Learned estimates of DFT results for materials that may not exist (not first-principles results):

At the ML-r2SCAN+rVV10 and r2SCAN level, Ta₃N₂Cl₆O₇ in No. 5 shows a wavenumber ν̃ of the most intense IR line of 1156 cm⁻¹.

According to ML-r2SCAN, HoLiSe₂ in No. 166 has a wavenumber ν̃ of the most intense IR line of 151 cm⁻¹.

At the ML-r2SCAN+rVV10 and r2SCAN level, PtZnS₂ in No. 131 shows a wavenumber ν̃ of the most intense IR line of 307 cm⁻¹.

At the ML-r2SCAN level, RbSbF6 in R-3 shows a wavenumber ν̃ of the most intense IR line of 638 cm⁻¹.

According to ML-r2SCAN, NaCdVSe4 in Cmcm has a wavenumber ν̃ of the most intense IR line of 340 cm⁻¹.

At the ML-r2SCAN+U and HSE06 level, Ba6MnSc(BO3)6 in P-1 shows a wavenumber ν̃ of the most intense IR line of 1236 cm⁻¹.

According to ML-r2SCAN+rVV10 and r2SCAN, Li3MgCd2Sb3 in P-1 has a wavenumber ν̃ of the most intense IR line of 212 cm⁻¹.

According to ML-r2SCAN, Mg₂Ge₃O₈ in No. 212 has a wavenumber ν̃ of the most intense IR line of 507 cm⁻¹.

According to ML-r2SCAN, Ba6ScAl(SmO3)6 in R-3 has a wavenumber ν̃ of the most intense IR line of 283 cm⁻¹.

At the ML-r2SCAN+rVV10 and r2SCAN level, GaAlTe2 in P-6m2 shows a wavenumber ν̃ of the most intense IR line of 262 cm⁻¹.

At the ML-r2SCAN+rVV10 and r2SCAN level, HgGa₂TlTe₃Se in No. 9 shows a wavenumber ν̃ of the most intense IR line of 195 cm⁻¹.

At the ML-r2SCAN+U and HSE06 level, SrTiF₆ (strontium hexafluorotitanate) in No. 132 shows a wavenumber ν̃ of the most intense IR line of 563 cm⁻¹.